Learned estimates of DFT results for possibly hypothetical materials (not first-principles results):

ML-DFT (r2SCAN) predicts that a Nb5Te4/ZnO(10-10) stack has an interfacial energy σ of 0.03 J/m^2.
ML-DFT (r2SCAN) predicts that a RhTe2/AlGaSb2(110) stack has an interfacial energy σ of 0.32 J/m^2.
ML-DFT (r2SCAN) predicts that a HfAl3/β-Ga2O3(-201) stack has an interfacial energy σ of -2.85 J/m^2.
ML-DFT (r2SCAN) predicts that a CuAl/4H-SiC(0001) stack has an interfacial energy σ of 1.99 J/m^2.
ML-DFT (r2SCAN) predicts that AuSn on AlP(110) has an interfacial energy σ of 0.87 J/m^2.
ML-DFT (r2SCAN) gives a TaSi2/GaAs(001) stack an interfacial energy σ of 1.64 J/m^2.
ML-DFT (r2SCAN) predicts that a ScNiSi/ZnSe(001) stack has an interfacial energy σ of -0.09 J/m^2.
ML-DFT (r2SCAN) predicts that a LaZn5/GaAs(001) stack has an interfacial energy σ of 0.03 J/m^2.
ML-DFT (r2SCAN) gives a ZrNi2Ga/Ge(110) stack an interfacial energy σ of 0.34 J/m^2.
ML-DFT (r2SCAN) predicts that a CoAl/Ge(110) stack has an interfacial energy σ of 1.31 J/m^2.
ML-DFT (r2SCAN) predicts that TaN on AlGaSb2(110) has an interfacial energy σ of -0.41 J/m^2.
ML-DFT (r2SCAN) gives Ta2B on ZnS(110) an interfacial energy σ of 1.21 J/m^2.